Estimated by a model fitted to DFT

Crystal & Space group & Case & Method & Result \\
\hline
monoclinic ZrO$_2$ & P2$_1$/c, monoclinic & zirconium-site gallium paired with oxygen-site arsenic & ML-predicted HSE06 & pairing energy for $\mathrm{As_{O}}$[7+] + $\mathrm{Ga_{Zr}}$[0] ⇌ ($\mathrm{As_{O}}$–$\mathrm{Ga_{Zr}}$)[7+] (> 0 is attractive) 2.19 eV \\
4H-SiC & P6$_3$mc, hexagonal & nitrogen interstitial paired with silicon-site scandium & ML-estimated HSE06 & pairing energy for $\mathrm{Sc_{Si}}$[0] + $\mathrm{N_{i}}$[2+] ⇌ ($\mathrm{Sc_{Si}}$–$\mathrm{N_{i}}$)[2+] (> 0 is attractive) 1.35 eV \\
c-In$_2$O$_3$ & - & copper interstitial paired with oxygen-site chlorine & estimated HSE06 & pairing energy for Fermi level at the host's own trapped hole's level (> 0 is attractive) -0.83 eV \\
Al1 N1 & - & aluminum-site silicon paired with nitrogen-site selenium & ML-HSE06 & pairing energy for $\mathrm{Se_{N}}$[1+] + $\mathrm{Si_{Al}}$[1+] ⇌ ($\mathrm{Se_{N}}$–$\mathrm{Si_{Al}}$)[2+] (> 0 is attractive) -0.6 eV \\
β-Ga$_2$O$_3$ & C2/m, monoclinic & oxygen interstitial paired with oxygen-site carbon & ML-predicted HSE06 & pairing energy for $\mathrm{C_{O}}$[4+] + $\mathrm{O_{i}}$[0] ⇌ ($\mathrm{C_{O}}$–$\mathrm{O_{i}}$)[4+] (> 0 is attractive) 2.53 eV \\
zinc blende Si$_{0.5}$Ge$_{0.5}$ & - & potassium interstitial paired with germanium-site silver, compositionally ordered alloy & ML-predicted HSE06 & pairing energy for $\mathrm{Ag_{Ge}}$[2−] + $\mathrm{K_{i}}$[1+] ⇌ ($\mathrm{Ag_{Ge}}$–$\mathrm{K_{i}}$)[1−] (> 0 is attractive) 0.97 eV \\
rhombohedral perovskite LaAlO$_3$ & - & lanthanum-site silicon paired with aluminum-site calcium & ML-predicted HSE06 & pairing energy for neutral defects (> 0 is attractive) 5.02 eV \\
O1 Zn1 & - & oxygen-site sulfur paired with zinc-site iron & ML-HSE06 & pairing energy for $\mathrm{Fe_{Zn}}$[0] + $\mathrm{S_{O}}$[0] ⇌ ($\mathrm{Fe_{Zn}}$–$\mathrm{S_{O}}$)[0] (> 0 is attractive) 0.12 eV \\
ordered Hf$_{0.5}$Zr$_{0.5}$O$_2$ & Pc, monoclinic & potassium interstitial paired with hafnium-site zinc, compositionally ordered alloy & estimated HSE06 & pairing energy for neutral defects (> 0 is attractive) 5.28 eV \\